{"formula": "amorphous Al–Ta–O–N (24.6 at.% Al, 12.1 at.% Ta, 55.7 at.% O and 7.6 at.% N)", "xc": "ML-r2SCAN with HSE06's shift", "remark": "a learned potential made the glass; this method failed a lab check", "estimated Tauc gap [eV]": 4.34}
{"formula": "amorphous Sn53Si19In17Ga11 oxide", "xc": "ML-r2SCAN with HSE06's shift", "remark": "a learned potential made the glass; this method failed a lab check", "estimated Tauc gap [eV]": 2.74}
{"formula": "amorphous SbTeSe (atomic ratio Sb:Te:Se = 47:36:17)", "xc": "ML-r2SCAN with HSE06's shift", "remark": "a learned potential made the glass; this method failed a lab check", "estimated Tauc gap [eV]": 0.64}
{"formula": "amorphous Na–Ti–Si–O (28.6 at.% Na, 13.8 at.% Ti, 5.2 at.% Si and 52.4 at.% O)", "xc": "ML-r2SCAN with HSE06's shift", "remark": "a learned potential made the glass; this method failed a lab check", "estimated Tauc gap [eV]": 4.67}
{"formula": "amorphous Si–Ca–O–N (38.8 at.% Si, 2.9 at.% Ca, 14 at.% O and 44.3 at.% N)", "xc": "ML-r2SCAN with HSE06's shift", "remark": "a learned potential made the glass; this method failed a lab check", "estimated Tauc gap [eV]": 4.76}
{"formula": "amorphous Zn88Al7Ca5 oxide", "xc": "ML-r2SCAN with HSE06's shift", "remark": "a learned potential made the glass; this method failed a lab check", "estimated Tauc gap [eV]": 2.37}
{"formula": "amorphous Si–Zr–O–N (33.7 at.% Si, 3.7 at.% Zr, 38.2 at.% O and 24.4 at.% N)", "xc": "ML-r2SCAN with HSE06's shift", "remark": "a learned potential made the glass; this method failed a lab check", "estimated Tauc gap [eV]": 4.03}
{"formula": "amorphous Al33Se45Te22", "xc": "ML-r2SCAN with HSE06's shift", "remark": "a learned potential made the glass; this method failed a lab check", "estimated Tauc gap [eV]": 1.60}
{"formula": "amorphous Ge–Pb–O (22.8 at.% Ge, 15.8 at.% Pb and 61.4 at.% O)", "xc": "ML-r2SCAN with HSE06's shift", "remark": "a learned potential made the glass; this method failed a lab check", "estimated Tauc gap [eV]": 3.87}
{"formula": "amorphous La–Y–P–O (30.9 at.% La, 5.9 at.% Y, 2.3 at.% P and 60.9 at.% O)", "xc": "ML-r2SCAN with HSE06's shift", "remark": "a learned potential made the glass; this method failed a lab check", "estimated Tauc gap [eV]": 4.96}
{"formula": "amorphous Zr55Sc30Si15 oxide", "xc": "ML-r2SCAN with HSE06's shift", "remark": "a learned potential made the glass; this method failed a lab check", "estimated Tauc gap [eV]": 5.29}
{"formula": "amorphous Ti–Si–Zr–O (15.3 at.% Ti, 11 at.% Si, 7 at.% Zr and 66.7 at.% O)", "xc": "ML-r2SCAN with HSE06's shift", "remark": "a learned potential made the glass; this method failed a lab check", "estimated Tauc gap [eV]": 4.36}
{"formula": "amorphous Al–Ti–Mg–O (32.7 at.% Al, 4 at.% Ti, 3.2 at.% Mg and 60.2 at.% O)", "xc": "ML-r2SCAN with HSE06's shift", "remark": "a learned potential made the glass; this method failed a lab check", "estimated Tauc gap [eV]": 4.36}
{"formula": "amorphous Hf–W–Ba–O (18.8 at.% Hf, 9.8 at.% W, 2.2 at.% Ba and 69.2 at.% O)", "xc": "ML-r2SCAN with HSE06's shift", "remark": "a learned potential made the glass; this method failed a lab check", "estimated Tauc gap [eV]": 4.23}
{"formula": "amorphous Si70Fe19Al11 oxide", "xc": "ML-r2SCAN with HSE06's shift", "remark": "a learned potential made the glass; this method failed a lab check", "estimated Tauc gap [eV]": 4.87}
{"formula": "amorphous Ba81Ga19 oxide", "xc": "ML-r2SCAN with HSE06's shift", "remark": "a learned potential made the glass; this method failed a lab check", "estimated Tauc gap [eV]": 3.76}